These notes report only estimates from a machine-learned model of what the named methods would give, not calculations or measurements. Some random noise has been added.

According to ML-estimated r2SCAN, the segregation energy (final minus initial energy as the dopant leaves the semiconductor interior for the best interface site) for a single Zn interstitial at the interface that Si (001) forms with Sc (remark: an idealized interface) equals -2.84 eV.
For Au at an interstitial site at an interface site in the Tl (hcp)/Ge (001) stack (remark: an idealized interface), the segregation energy (negative when the best interface site is more stable than a site inside the semiconductor) at the ML-estimated r2SCAN level of theory is -2.8 eV.
The ML-estimated r2SCAN value of the minimum segregation energy (interface minus semiconductor interior, at the most favourable site) for the Se-on-Si substitution at the Si (001) face beneath a layer of PtGe (MnP type) (remark: an idealized interface) is -1.8 eV.
Within the ML-estimated r2SCAN approximation, the segregation energy (best interface site versus semiconductor bulk, negative values favour pile-up) for the S_Ge substitutional defect located at the Ge (110)/ZrGe boundary (remark: an idealized interface) takes the value about -3.09 eV.
The interface segregation energy (lowest-energy interface site minus semiconductor bulk site) that ML-estimated r2SCAN assigns to the Te_Si substitutional defect at the interface between Ir and Si (111) (remark: an idealized interface) is about -2.3 eV.
In this work, the interface segregation energy (lowest-energy interface site minus semiconductor bulk site) for a single Co interstitial at the Si (001) face beneath a layer of BaGe (remark: an idealized interface) at the ML-estimated r2SCAN level is -1.2 eV.
ML-estimated r2SCAN solute segregation energy (energy with the dopant at its preferred interface site less that with it in the semiconductor) for one N atom in place of a host Ge atom in the interfacial region of Y (hcp)/Ge (111) (remark: an idealized interface): -4.2 eV.
For the dopant segregation energy (best interface site relative to the semiconductor interior, negative if the interface is preferred) of a substitutional C atom in the interfacial region of VSi2 (CrSi2 type)/Ge (111) (remark: an idealized interface), ML-estimated r2SCAN yields -0.74 eV.
Q: What is the ML-estimated r2SCAN segregation energy (energy change on moving the dopant from inside the semiconductor to its most stable interface site) for As substituting for Si at the interface between YPt2 and Si (110) (remark: an idealized interface)? A: about -0.76 eV.
With exchange and correlation described by ML-estimated r2SCAN, the segregation energy (best interface site versus semiconductor bulk, negative values favour pile-up) for an interstitial Cr atom at an interface site in the ZrGe/Ge (110) stack (remark: an idealized interface) is -3.27 eV.
Turning to the Mg-on-Si substitution sitting between the HfRh (relaxed from COD 1522742) film and the Si (111) surface (remark: an idealized interface), the ML-estimated r2SCAN segregation energy (minimum dopant energy over interface sites minus its energy within the semiconductor) amounts to -3.04 eV.
Here the segregation energy (best interface site versus semiconductor bulk, negative values favour pile-up) for the Mg_Si substitutional defect located at the SiGe3 (001)/a-Y0.9Hf0.1O1.55 boundary (remark: an idealized interface; a learned potential made the glass) is given by ML-estimated r2SCAN as -1.40 eV.
The ML-estimated r2SCAN number for the interface segregation energy of interstitial C at the interface between YPt2 and Ge (001) (remark: an idealized interface) is -2.5 eV.
Evaluating the interface segregation energy (referenced to the dopant inside the semiconductor, negative if the best interface site attracts it) for Be at a site normally held by Si sitting between the VGe2 (CrSi2 type) film and the Si (111) surface (remark: an idealized interface) with ML-estimated r2SCAN gives -2.3 eV.
Using ML-estimated r2SCAN, we find that the segregation energy per dopant atom for one Ga atom in place of a host Ge atom at an interface site in the TaGe2/Ge (111) stack (remark: an idealized interface) is about -0.4 eV.
This section concerns an interstitial Cr atom in the interfacial region of Cr/Ge (001) (remark: an idealized interface), whose best-site segregation energy in ML-estimated r2SCAN is -4.29 eV.
